To the reader: each result here is what a machine-learned model estimates the named functional would give, not a calculation or measurement. Some random noise has been added.

Modelling the Mo/Si(111) heterointerface hosting interstitial B (remark: an idealized interface) with estimated r2SCAN meta-GGA, one finds that the best-site segregation energy is -4.49 eV.
The separation energy per unit area (after relaxation, impurity kept on the side that minimizes the energy) that estimated r2SCAN+rVV10 assigns to Pd(111) on PtCoO$_2$(01$\bar{1}$2) with O at a coverage of 0.56 ML where the two meet (remark: this method has passed no lab check, and failed one on pairs that react) is about 1.9 J m⁻².
Estimated HSE06 hybrid DFT pairwise binding energy for an extra Zr atom on the monolayer with the Mo monovacancy as its nearest neighbour in 1L MoTe$_2$ (remark: all defects neutral): 4.7 eV.
Within the estimated HSE06 hybrid DFT approximation, the binding energy (positive if they attract) (between neutral defects) for the N-H pair (N_O–H_O) in B1 magnesium oxide takes the value 1.15 eV.
We report the estimated r2SCAN meta-GGA interfacial segregation energy for a substitutional Bi atom at the interface that Si(111) forms with Fe$_3$Si (remark: an idealized interface) as -0.6 eV.
Based on estimated HSE06 hybrid DFT, the binding energy (energy released when two neutral defects form a neutral pair) for the nearest-neighbour pair of substitutional Zn on the Mo site and Ge substituting for Mo in 1L MoSe$_2$ is estimated at about 1.2 eV.
Next is a vacancy of Si next to interstitial Zr in zinc-blende SiGe (F-43m, an ordered alloy), where estimated HSE06 hybrid DFT puts the binding energy (positive if they attract) (between neutral defects) at about 2.6 eV.
Property: work of separation; system: an interface holding 6.6 atoms/nm² of N between W(110) and LaScO$_3$(100) (remark: not checked against measurements); estimated r2SCAN meta-GGA value: 1.3 J m⁻².
Note that the estimated r2SCAN meta-GGA best-site segregation energy (interface minus semiconductor interior) for Zn at an interstitial site at the boundary between Si(100) and a film of Ta (remark: an idealized interface) is -2.41 eV.
With exchange and correlation described by estimated r2SCAN+rVV10, the work of separation (relaxed separated slabs minus the joined interface, per unit area, with the impurity on its preferred side) for the interface between Rh(111) and β-gallia-structured Ga$_2$O$_3$(100) containing 9.5e14 Cl atoms per square centimetre (remark: this method failed a lab check: a work of adhesion's change between two substrates) is about 0.34 J m⁻².
For substitutional Mg sitting between the BeCu (relaxed from COD 9008807) film and the SiGe(100) surface (remark: an idealized interface), the segregation energy per dopant atom at the estimated r2SCAN meta-GGA level of theory is -1.2 eV.
As for interstitial C next to interstitial Cu in diamond-cubic Ge (Fd-3m), the binding energy (positive if they attract) (between neutral defects) with estimated HSE06 hybrid DFT comes out at 1.64 eV.
Estimated binding energy Eb for neutral pair from neutral constituents (energy cost of separating the pair) for a missing indium atom neighboring cadmium at the indium position in CuAu-type InGaAs2 (chemically ordered alloy) (estimated HSE06 hybrid DFT): about 0.4 eV.
With exchange and correlation described by estimated r2SCAN+rVV10, the relaxed separation energy per unit area for an overlayer of Al$_3$Sc(111) on TiSi(001) with a sheet density of 5.7e14 B atoms per cm² at the buried interface (remark: this method has passed no lab check, and failed one on pairs that react) is about 2.7 J m⁻².
Modelling the Mg-on-Si substitution located at the SiGe(100)/Ca$_{0.8}$Ge$_{0.2}$O$_{1.2}$ boundary (remark: an idealized interface; a learned potential made the glass) with estimated r2SCAN meta-GGA, one finds that the segregation energy (dopant energy at the best interface site minus that inside the semiconductor) is -0.9 eV.
Estimated HSE06 hybrid DFT puts the binding energy (neutral defects, positive if bound) for the Br–Cl complex (Br_F–Cl_F) in fluorite CaF2 at about -0.5 eV.
For substitutional In at an interface site in the Rh$_2$Si (Co2Si type)/Si(110) stack (remark: an idealized interface), the segregation energy (minimum dopant energy over interface sites minus its energy within the semiconductor) at the estimated r2SCAN meta-GGA level of theory is -1.1 eV.
What does estimated HSE06 hybrid DFT give for the binding energy (> 0 is attractive) for neutral defects of the Mn interstitial next to substitutional vanadium on the Zn site in wurtzite ZnO? about 1.8 eV.
